Values estimated by a neural network (not first-principles results):

ML-r²SCAN run on Ti-Pt-Al compound Ti5Pt6Al (P21212, no. 18) finished: 13 component of the elastic stiffness tensor in Voigt notation = 142 GPa
ML-r²SCAN run on Sc2PdPt (P21/m) finished: colour parameter L* = 74.7
ML-r2SCAN+U shifted to the HSE06 gap run on Ba2 Cr3 La3 O15 Ti2 (P21, no. 4) finished: photon energy at which the direct absorption coefficient reaches 1 μm⁻¹ = 3.55 eV
ML-r2SCAN+rVV10 run on cesium copper protactinium telluride CsCuPaTe3 (Cmcm, no. 63) finished: ΔE to next VB (same spin) = 0.000 eV
ML-r²SCAN run on SrCa2CdO4 (P1) finished: Young's modulus = 141 GPa
ML-r2SCAN shifted to the HSE06 gap run on ordered LiGa0.5Al0.5S2 (I-4, no. 82) finished: index of refraction at 589 nm for light polarized perpendicular to the c-axis = 2.17
ML-r2SCAN+rVV10 run on B7 Cl6 Fe1 Hg1 Mn1 Mo4 N7 S7 Se1 (P3, no. 143) finished: largest local moment = 4.1 μ_B
ML-r²SCAN run on Mg-Pd-In compound MgPd5In4 (P4/mmm, no. 123) finished: lowest Drude plasma frequency = 6.64 eV
ML-r²SCAN run on praseodymium silver sulfide PrAgS2 (P21/c, no. 14) finished: electron polaron binding energy = 35 meV
ML-r²SCAN run on Mg-Cu-Sn compound Mg4CuSn (P4/mcc, no. 124) finished: 44 component of the elastic stiffness tensor in Voigt notation = 23.8 GPa
ML-r2SCAN+rVV10 shifted to the HSE06 gap run on C12H16Br2N2Na2O7S2 (C2, no. 5) finished: long-wavelength index of refraction = 1.71
ML-HSE run on CaYNiTaO6 (Pc) finished: electronic polarizability αe = 14.8 Å³ per formula unit
ML-r²SCAN run on CuCo5 (Cmmm) finished: lowest Drude plasma frequency = 6.53 eV
ML-r2SCAN+rVV10 and r2SCAN run on lanthanum manganese gallium selenide La3Mn2Ga7Se14 (P63mc, no. 186) finished: maximum longitudinal g coefficient = 21 mV m/N
ML-r2SCAN+rVV10 with HSE06 band edges run on cubic YN(100) covered by tetragonal AgInTe2(001) finished: CBM of AgInTe2 relative to YN = 0.04 eV
ML-DD-RSH-CAM run on Cu2 Ge1 Se4 Zn1 (I-42m, no. 121), missing copper atom (v_Cu) (remark: further charges may be stable) finished: transition level ε(0/-) measured down from the CBM = 0.85 eV